ML estimates for known or invented materials (not first-principles results)

Q: What does ML-HSE06 give for K3Sb2O6 (R3)?
A: The estimated electronic band gap is 2.5 eV.

Task: estimate the ML-r2SCAN with HSE06 band edges result for the LaSn3/AlSb(110) interface (remark: this method failed a lab check).
Answer: n-type Schottky barrier 0.9 eV

Task: estimate the ML-r2SCAN result for monoclinic Li3Ce3Br2ClF12 (C2/m, No. 12).
Answer: ε∞ 4.0

Q: What does ML-r2SCAN+rVV10 give for the (001) surface of K2AlZn4InTe8 (P21)?
A: The specific surface energy is 0.3 J m-2.

Q: What does ML-HSE06 give for melt-quenched amorphous Si26.4Ti9.3O50.2N14.1 (remark: a learned potential made the glass)?
A: The estimated electronic band gap taking tail states into account is 3.2 eV.

Task: estimate the ML-r2SCAN result for a (331) slab of cubic CoRhZnGe (cobalt rhodium zinc germanide) (F-43m, No. 216).
Answer: vacuum work function 4.6 eV

Task: estimate the ML-r2SCAN result for monoclinic Ba2LaAg5S6 (barium lanthanum silver sulfide) (C2/m, No. 12).
Answer: estimated electronic band gap 1.8 eV

Q: What does ML-r2SCAN give for the neutral selenium vacancy in orthorhombic SrAg3GaSe4 (strontium silver gallium selenide) (Pnma, No. 62) (Se-rich conditions)?
A: The formation enthalpy is 1.9 eV.

Task: estimate the ML-r2SCAN result for YGa6 on α-Ga2O3(0001).
Answer: γ_int -0.4 J m-2

Task: estimate the ML-r2SCAN+rVV10 result for amorphous Ag76Co24 oxynitride with 73% N (remark: a learned potential made the glass).
Answer: mass density 7.5 g/cm³

Task: estimate the ML-r2SCAN+rVV10 result for bilayer Te(OH)2 (remark: this method failed a lab check).
Answer: work of separation W_sep 0.43 J m-2

Q: What does ML-r2SCAN give for trigonal CaSb2O6 (P-31m, No. 162)?
A: The electronic part of the relative permittivity at the r²SCAN level is 3.3.

Task: estimate the ML-r2SCAN result for melt-quenched amorphous Ti-W-Hf-O (cation ratio Ti:W:Hf = 50:29:21) (remark: a learned potential made the glass).
Answer: static relative permittivity εr 19

Q: What does ML-r2SCAN+rVV10 give for Sb/Ge site exchange in rhombohedral SbGeSe3 (R-3, No. 148) (charge: 0)?
A: The formation energy of a close antisite pair is 1.4 eV.

Q: What does ML-r2SCAN give for InCo6Tc4Hg (Pmm2)?
A: The bulk modulus is 174 GPa.

Task: estimate the ML-r2SCAN+U result for Mg4Si3O10 (Pbca).
Answer: modulus of rigidity 73 GPa